Machine-learning estimates, not calculations

We ran ML-predicted r²SCAN+rVV10 on Bi2S3(100) grown on Ba3As2O8(01-12) and found that its work of separation W_sep is 0.5 J m⁻².
We ran ML-predicted r²SCAN+rVV10 on MgO(100) grown on K3As(0001) and found that its work of separation W_sep is 0.3 J m⁻².
When MgSiAs2(110) grown on TlInTe2(110) is calculated with ML-predicted r²SCAN+rVV10, the work of separation W_sep is 1 J m⁻².
We ran ML-predicted r²SCAN+rVV10 on I4/mmm TaNi2(110) on P-6m2 WN(0001) and found that its work of separation W_sep is 5.8 J m⁻².
We ran ML-predicted r²SCAN+rVV10 on AlB2(0001) grown on PtSn2(111) and found that its work of separation W_sep is 1.2 J m⁻².
We ran ML-predicted r²SCAN+rVV10 on Al4CO4(010) grown on TaBO4(110) and found that its work of separation W_sep is 2.1 J m⁻².
We ran ML-predicted r²SCAN+rVV10 on HfC(100) grown on IrSi(011) and found that its work of separation W_sep is 2.4 J m⁻².
We ran ML-predicted r²SCAN+rVV10 on Mg(10-10) grown on Bi2SiO5(110) (remark: this method failed a lab check: work of separation) and found that its work of separation W_sep is 1.9 J m⁻².
When Zr(0001) on Al-ended Ti3AlC2(0001) (312 MAX structure) is calculated with ML-predicted r²SCAN+rVV10 (remark: this method has passed no lab check, and failed one on pairs that react), the work of separation W_sep is 3.5 J m⁻².
When Ta2Ni(211) grown on TaRu(101) is calculated with ML-predicted r²SCAN+rVV10, the work of separation W_sep is 5 J m⁻².
We ran ML-predicted r²SCAN+rVV10 on PtSi(011) grown on YIr2(110) and found that its work of separation W_sep is 3.9 J m⁻².
When Fm-3m Fe3Si(100) on P4/mmm NbIr(101) is calculated with ML-predicted r²SCAN+rVV10, the work of separation W_sep is 4.2 J m⁻².